ML estimates for real and hypothetical materials (not first-principles results)

At the ML-DFT (r2SCAN) level, Ba3La3Al5In5 in Pm shows a shear modulus μ of 27.5 GPa.
At the ML-r2SCAN with HSE06's shift level, amorphous Al0.49Si0.42Zn0.09Ox (remark: a learned potential made the glass; this method failed a lab check) shows an estimated Tauc gap energy E_T of 5.45 eV.
At the ML-r2SCAN and HSE06 level, tetragonal Y2CuO4 in I4/mmm shows a total (electronic + ionic) dielectric constant of 17.5.
According to an ML model of the study of a defect (r2SCAN+rVV10, against HSE06's band edges), interstitial H in Pb2SbI in R-3m (remark: further charges may be stable) has a defect formation energy at mid-gap under the most favorable growth conditions of 1.46 eV.
According to ML-DFT (r2SCAN), B in Ru at 500 K has a grain-boundary segregation free energy ΔG_seg of -1.69 eV.
According to ML-r2SCAN+rVV10, amorphous ZnMgWLaOx (Zn:Mg:W:La = 77:10:8:5) (remark: a learned potential made the glass) has an elastic modulus of 88 GPa.
At the ML-r2SCAN with hybrid band edges level, the a-B0.8P0.2O1.7/ML MoSe2 interface (remark: a learned potential made the glass; this method failed a lab check) shows a CBO (insulator relative to the semiconductor) of 3.05 eV.
According to ML-DFT (r2SCAN), orthorhombic CaRu2C2 in Fddd has an ω_p of 2.56 eV.
At the ML-DFT (r2SCAN) level, monoclinic Ba16IrRhAu6 in C2/c shows a compression modulus of 15.5 GPa.
At the ML-DFT (r2SCAN) level, Sc5O4N2 in Cmcm shows an estimated VBM–CBM gap of 0.00 eV.
According to ML-r2SCAN+rVV10, a (001) slab of orthorhombic Sr4CaSi2 in Pbam has a WF of 2.62 eV.
According to ML-DFT (r2SCAN), the (101) surface of La12In2Fe2Ni2Ru in P4mm has a specific surface energy of 0.79 J/m2.